Crystal, Symmetry, System, Functional, Ionization energy [eV]
HgGdAsO(001), No. 129, from the bulk band edges, ML-HSE06, 4.9
Hg17Au4Se3S16, Cm, "(112) surface, from the bulk band edges", ML-r2SCAN+rVV10, 5.6
WCuO4(01-1), No. 2, from the bulk band edges, ML-r²SCAN, 7.2
In2MnBr4(001), No. 70, from the bulk band edges, ML-HSE06, 6.0
PuRb2O4(116), No. 139, from the bulk band edges, ML-r²SCAN, 3.9
CrRbP2O7(100), No. 14, from the bulk band edges, ML-HSE06, 8.0
VSr2F8(010), No. 12, from the bulk band edges, ML-r²SCAN, 6.5
SnZrO4(110), No. 15, from the bulk band edges, ML-r²SCAN, 6.8
MnVF4·H2F(001), No. 15, from the bulk band edges, ML-HSE06, 6.4
ZnBe3SiGeSe4(010), No. 9, from the bulk band edges, ML-HSE06, 5.5
Cd2TeO, I-42d, "(001) surface, from the bulk band edges", ML-HSE06, 5.6
K2CeP2O8(10-1), No. 14, from the bulk band edges, ML-HSE06, 7.4